A fitted model's guesses for materials that may not exist (not calculations).

PoAsSe [Pnma] by ML-r²SCAN+rVV10 -> Debye characteristic temperature from the first moment of the phonon spectrum 229 K
CuNiFe₄O₈(11-1) [C2/m, monoclinic], from the bulk band edges by ML-DFT (r2SCAN) -> electron affinity χ 5.13 eV
Mn3Fe2TiO9 [P-3m1] by ML-r²SCAN+U -> ε_2^inter(0.75 eV) 5.6
HfAl₃BMoW [Fmmm, orthorhombic] by ML-DFT (r2SCAN) -> energy of zero-point lattice vibrations 50.2 meV per atom
BaPdHfSe₃ [Cmcm, orthorhombic], evaluated at temperature T = 300 K by ML-DFT (r2SCAN) -> τ_median of heat-conducting phonons 6.5 ps
PbMgF₆ [R-3, rhombohedral] by ML-r²SCAN+U and HSE06 -> sub-gap reflectivity R 0.0384
BePO2N [P21] by ML-r²SCAN shifted to the HSE06 gap -> optical birefringence at 589 nm 0.069
MgNiTi₃O₈ [R-3m, rhombohedral] by ML-r²SCAN+U and HSE06 -> ionic permittivity 17.1
HgBrF₅ [C2/c, monoclinic] by ML-r²SCAN+rVV10 -> DOS effective mass m_d* of the conduction band 1.75 m_0
MgZrIn2 [P4/mmm] by ML-DFT (r2SCAN) (remark: probably metallic, and in good metals electrons carry most of the heat) -> glass limit of κ_lat 0.755 W/mK
NbIrCu₄ [F-43m, cubic] by ML-DFT (r2SCAN) -> average sound velocity 3.22 km s⁻¹
Cs2SrPaSe4 [P2/m] by ML-DFT (r2SCAN) -> r2SCAN band gap without spin-orbit coupling 0.82 eV
Y₃Ni₃Au [C2/m, monoclinic] by ML-DFT (r2SCAN) -> visible light transmission (VLT) through a 10 nm film 24.1 %
NaCa₄Al₇S₃O₂₀ [I-43m, cubic], evaluated at temperature T = 300 K by ML-DFT (r2SCAN) -> lattice heat diffusivity 1.14 mm²/s
Cd2In7Pd [P-4m2] by ML-DFT (r2SCAN) -> Im(ε) at 633 nm 20.2
BaLaFe [P63/mmc] by ML-DFT (r2SCAN) -> universal anisotropy index A^U 0.94